Estimates only: a machine-learned model predicted what each named method would give, and no value below is a calculation or measurement. Some random noise has been added.

Using surrogate DFT (r2SCAN), we find that the energy of segregation (dopant at the optimal interface site minus dopant in the semiconductor) for an interstitial O atom at the interface that Si (111) forms with Zn (remark: an idealized interface) is about 0.18 eV.
We report the surrogate DFT (r2SCAN) separation energy per unit area (after relaxation, impurity kept on the side that minimizes the energy) for Sn (100) on ε-TaN-structured TaN (10-11) with 8.1e14 C atoms per square centimetre between them (remark: not checked against measurements) as 0.1 J/m^2.
With surrogate DFT (r2SCAN), the bulk-to-interface transfer energy (dopant energy at the best interface site minus that in the semiconductor) for an interface between Pb and SiGe (001) containing an extra Ag atom between lattice sites (remark: an idealized interface) is -2.54 eV.
If you need the film-substrate work of separation (including relaxation, with the impurity remaining on the surface where it is more stable) for Ga (010) in contact with rutile-structured TiO2 (110) across an interface containing 0.33 ML of F (remark: this method failed a lab check: a work of adhesion's change between two substrates), surrogate r²SCAN+rVV10 gives about 1.27 J/m^2.
Estimated relaxed separation energy per unit area for IrO2 (100) coated with Au (001), with 1.3e15 atoms/cm² of Al at the boundary (remark: not checked against measurements) (surrogate DFT (r2SCAN)): about 1.75 J/m^2.
Surrogate r²SCAN+rVV10 predicts the work of separation (relaxed, with the impurity staying on whichever surface gives the lower energy) for the Ir (111)/rock salt-structured TaN (001) interface with 6.2 atoms/nm² of Ti (remark: this method has passed no lab check, and failed one on pairs that react) to be 3.1 J/m^2.
We consider the (H_{Si} + Mg_{Si}) complex in zinc blende Si₀.₅Ge₀.₅ (long-range-ordered alloy), for which the surrogate hybrid DFT (HSE06) binding energy (positive if they attract) (between neutral defects) is 1.65 eV.
